Machine-learning estimates, not calculations

ML-estimated r2SCAN+rVV10 gives Pm-3n Nb3Pt(110) on C2/c SrAl4O7(001) (remark: this method failed a lab check: work of separation) a work of separation of 2.17 J/m².